A fitted model's guesses for real and hypothetical materials (not first-principles results)

amorphous TiO$_2$-HfO$_2$-Ta$_2$O$_5$ (26 mol% HfO$_2$ and 4.2 mol% Ta$_2$O$_5$, balance TiO$_2$) | ML-r²SCAN with HSE06's shift (remark: a learned potential made the glass; this method failed a lab check) | predicted Tauc gap 4.1 eV
BNi2Ir (Cmcm), (001) surface | an ML model of the study of adsorption in HSE06+D4 (starting from r²SCAN's structures) | ΔE_Cl* (HSE06+D4) -1.6 eV
(10$\bar{1}$4)-oriented Cs$_4$BeBi$_2$ surface (No. 166) | ML-r2SCAN | ionization potential 2.4 eV
P63/mmc Pt2B(0001) on Fm-3m NaF(100) | ML-r²SCAN+rVV10 with HSE06 band edges (remark: this method failed a lab check) | n-type barrier height 4.4 eV
V$_4$MoPd$_2$ (No. 166) | ML-r2SCAN | predicted energy band gap 0.0 eV
LiRaRuF6 (P312) | ML-r2SCAN | m$_e$* 34 m0
amorphous TiO$_2$-ZnO (37 mol% ZnO, balance TiO$_2$) | ML-r2SCAN (remark: a learned potential made the glass) | static relative permittivity 26
BaSi6 on InAlAs2(001) | ML-r2SCAN | interfacial energy γ -0.6 J/m2